| compound | space group | theory | remark | result |
|---|---|---|---|---|
| silver tantalum oxide Ag2Ta4O11 | R-3c | ML-r²SCAN | - | optical dielectric constant 5.5 |
| amorphous As51Y49 oxynitride with 32% N | - | an ML model of a learned potential | - | ρ_mass 4.8 g cm⁻³ |
| Te3SeS2O12 | R-3m | ML-HSE06 | - | optical dielectric constant 4.2 |
| KAs4O6Br | P6/mmm | ML-r²SCAN+rVV10 | without LO-TO splitting | ω_max(Γ) 816 cm^-1 |